Estimated by a model fitted to DFT

We ran ML-HSE06 on a complex of one Sr atom in place of a host Sn atom and Al at a site normally held by Sn at nearest-neighbour separation in alpha-SnO (remark: shallow levels aren't counted) and found that its +1/-1 level relative to the VBM is 0.31 eV.
When a complex of cadmium substituting for indium and a zinc atom occupying a gallium site in InGaZnO4 (P2/m) (an ordered alloy) is calculated with surrogate HSE06 (remark: shallow levels aren't counted), the transition level for 0/-1 relative to the VBM is 0.64 eV.
When the In_C substitutional defect as a nearest neighbour of an extra H atom between lattice sites in 4H-SiC is calculated with ML-estimated HSE06, the neutral complex dissociation energy is 2.48 eV.
We ran ML-estimated HSE06 on Ba on the Al sublattice with substitutional Fe on the Al site as its nearest neighbour in alpha-Al2O3 (R-3c) and found that its energy lowering upon pairing, Ba_Al(+1) + Fe_Al(+1) → Ba_Al–Fe_Al(+2) is 0.54 eV.